All results below come from a machine-learned surrogate that estimates what the named method would give; none is a calculation or measurement. Some random noise has been added.

ML-predicted r2SCAN predicts the segregation energy (minimum dopant energy over interface sites minus its energy within the semiconductor) for a single Mn interstitial at the boundary between Ge(001) and a film of ZrGe2 (C49) (remark: an idealized interface) to be about -3.50 eV.
For the Fe_i defect at the boundary between Si(001) and a film of Hf5Ge3 (remark: an idealized interface), ML-predicted r2SCAN gives the segregation energy per atom (most stable interface position minus a position inside the semiconductor) as -2.2 eV.
For the defect binding energy (pair and separate parts all uncharged, positive means bound) of the nearest-neighbour configuration of substitutional N on the Ge site and Bi occupying one Ge site in germanium, ML-predicted HSE06 yields about 1.3 eV.
The ML-predicted r2SCAN value of the work of separation for a film of Al(111) on C49-type HfSi2(101) with Cl impurities at 1.3e15 cm⁻² at the interface (remark: not checked against measurements) is 0.9 J/m2.
If ML-predicted r2SCAN is used for a single Al atom replacing Si at the buried interface of Rh2Ge (Co2Si type)-covered Si(001) (remark: an idealized interface), the resulting dopant segregation energy is -1.9 eV.
Evaluating the neutral binding energy (referenced to the two isolated neutral defects, positive if pairing is favoured) for a pair of adjacent defects in monolayer MoTe2 comprising one vanadium atom adsorbed on the sheet and substitutional F on the Mo site with ML-predicted HSE06 gives 3.3 eV.
